Surrogate-model predictions

HfZrO4 in Pc, complex of Be on the Hf sublattice and a single Ti atom replacing Hf at nearest-neighbour separation, an ordered alloy
functional: ML-estimated HSE06
remark: shallow levels aren't counted
+1/0 thermodynamic level (from VBM): 0.85 eV

wurtzite GaN in P63mc, first-neighbour pair formed by Be at a site normally held by Ga and Si on the N sublattice
functional: surrogate HSE06
remark: shallow levels aren't counted
location of ε(-1/-2) above the valence band edge: 2.5 eV

monoclinic HfO2 in P21/c, complex of the H interstitial and the Na_Hf substitutional defect at nearest-neighbour separation
functional: ML-HSE06
remark: shallow levels aren't counted
-2/-4 thermodynamic level (from VBM): 4.88 eV

α-Al2O3 in R-3c, Ti on Al's site next to interstitial K
functional: ML-predicted HSE06
remark: shallow levels aren't counted
transition level for 0/-2 relative to the VBM: 7.91 eV

silicon, K_i defect in the first coordination shell of the Ag-on-Si substitution
functional: ML-HSE06
remark: shallow levels aren't counted
thermodynamic 0/-1 level above the valence band: 0.81 eV

monoclinic Ga2O3, N_O-Sn_Ga pair
functional: estimated HSE06
remark: shallow levels aren't counted
thermodynamic +1/0 level above the valence band: 1.69 eV

zinc-blende SiC, first-neighbour pair formed by Bi on the C sublattice and C substituting for Si
functional: ML-estimated HSE06
remark: shallow levels aren't counted
ε(+1/0) above the valence band maximum: 1.79 eV

monoclinic ZrO2, In in place of one Zr atom next to substitutional Ni on the Zr sublattice
functional: ML-estimated HSE06
remark: shallow levels aren't counted
-3/-4 level relative to the VBM: 5.18 eV